Q: What does ML-r2SCAN+rVV10 with HSE06 band edges give for the monolayer SnSe/Sc(0001) interface (remark: this method failed a lab check)?
A: The n-type SBH is 0.74 eV.

Q: What does ML-r2SCAN meta-GGA give for Co₈Cu₉SbSe₂Te₆ (space group P3m1, trigonal)?
A: The free-carrier plasma frequency is 1.60 eV.

Task: estimate the ML-r2SCAN meta-GGA result for Na4CP2O7·2H2O (space group P-4).
Answer: εs 6.23

Task: estimate the ML-r2SCAN meta-GGA result for B₂O (space group I4₁/amd, tetragonal).
Answer: shear modulus μ 184 GPa